Estimated by a model fitted to DFT

## ordered crystalline indium gallium zinc oxide, P interstitial migration, charge state -1
ML-estimated HSE results
migration barrier: 0.97 eV

## monoclinic zirconium(IV) oxide, Se interstitial migration, charge state +2
estimated HSE results
migration barrier: 2.54 eV

## B1 magnesium monoxide, Ni(Mg)-Ti(Mg) pair
surrogate HSE results
remark: shallow levels aren't counted
E_CBM - E(+1/+2): 3.52 eV

## 3C-carborundum, vanadium–vacancy pair moving on the C sublattice, charge state +2
ML-HSE results
migration barrier: 5.72 eV

## monoclinic HfO2 [P21/c], Ba on Hf's site next to interstitial Fe
ML-predicted HSE results
remark: shallow levels aren't counted
E(+2/+4) - E_VBM: 0.42 eV

## zinc blende indium monophosphide, Zn(In)-Mn(i) pair
estimated HSE results
E_b (Zn(In)^-1 + Mn(i)^+1 ⇌ (Zn(In)-Mn(i))^0, energy released on pairing): 0.65 eV

## wurtzite AlN [P63mc], La on Al's site next to a vacancy of N
ML-predicted HSE results
E_b (La(Al)^0 + V(N)^+3 ⇌ (La(Al)-V(N))^+3, energy released on pairing): 2.28 eV

## β-gallium sesquioxide [C2/m], Li(Ga)-Y(Ga) pair
ML-estimated HSE results
remark: shallow levels aren't counted
E(-2/-1) - E_VBM: 1.74 eV